# Predictions of a model fitted to DFT for real and hypothetical materials (not first-principles results)

crystal	symmetry	case	method	remark	result
Na2Be2Ga6B8O13	P-1	-	ML-DFT (r2SCAN)	-	ion-clamped dielectric constant (r²SCAN) 5.23
CrAs2	C2/m	-	ML-DFT (r2SCAN)	-	plasma energy ħω_p 2.59 eV
a-Ge0.21Sb0.24Te0.32Se0.23	-	-	ML-r2SCAN+D3	a learned potential made the glass	formation energy per atom (ΔE_f) -0.04 eV/atom
Ag2PuO4	P2/m	(001) surface	ML-DFT (r2SCAN)	-	DFT-r2SCAN adsorption energy of atomic hydrogen -0.69 eV
CrV3Ti2 (10-10) surface	No. 194	-	ML-DFT (r2SCAN)	-	workfunction 3.82 eV
NaTaO3/LaAlxY1−xO3 (x = 0.75) heterojunction, pseudomorphic on LaAl0.75Y0.25O3(001)	-	-	an ML model of a dielectric-dependent hybrid + SOC	this method failed a lab check	conduction band step from NaTaO3 to LaAl0.75Y0.25O3 2.09 eV
HfSiO4 (100)/CoSe2 (101) [Pnnm]	-	-	ML-r2SCAN+rVV10 with HSE06 band edges	-	valence band step from CoSe2 to HfSiO4 -3.24 eV
Ni7Ir5Cu4	P-4m2	-	ML-DFT (r2SCAN)	-	estimated energy gap 0.00 eV